Task: estimate the ML-r²SCAN result for Sc4Mn2ZnFe [P4/mmm].
Answer: ρ × λ (best axis) 11.0 ×10⁻¹⁶ Ω m²

Task: estimate the ML-r²SCAN result for SnMg2La5 [I4/mcm].
Answer: solar absorptance at zero transmittance 37.8 %

Task: estimate the ML-r2SCAN+rVV10 result for Rb2SiSeS2 [C2/m].
Answer: E_coh 3.80 eV/atom

Q: What does ML-r2SCAN+U and HSE06 give for Ba2LaWO6 [C2/m]?
A: The refractive index anisotropy (Δn) is 0.032.

Q: What does ML-DD-r2SCANH with spin-orbit coupling give for MoLa6O12 [R-3]?
A: The DD-r2SCANH minimum direct gap minus fundamental gap is 0.037 eV.

Task: estimate the ML-r²SCAN result for Fe2Zr3Ge3 [Cmcm].
Answer: absolute value of the spin polarization at EF 0.2 %

Task: estimate the ML-r²SCAN result for Au2Ru3Ta4 [C2/m].
Answer: ρ0 × λ 17.2 ×10⁻¹⁶ Ω m²

Q: What does ML-r²SCAN give for Sc3BiB [Pm-3m]?
A: The σ_abs/V for a small spherical nanoparticle in water at λ = 400–700 nm is 12.7 μm²/μm³.